# Learned estimates of DFT results for real and hypothetical materials (not simulated directly)

When a neutral O vacancy defect (Vac_O) in Nd2SnO5 (P21/c) (at the O-rich extreme) is calculated with ML-DFT (r2SCAN), the defect formation energy is 3.5 eV.

When NiPt3Si4 (P21/m) is calculated with ML-DFT (r2SCAN), the αV/3 at 300 K is 9 ppm/°C.

We ran ML-DFT (r2SCAN) on Ca2Hf5Te6O24 (C2/m) (T = 300 K) and found that its κ_lat without phonon-isotope scattering is 2.0 W m-1 K-1.

We ran ML-DFT (r2SCAN) on YCuMgO3(010) (P21/c) and found that its VBM depth below vacuum is 4.1 eV.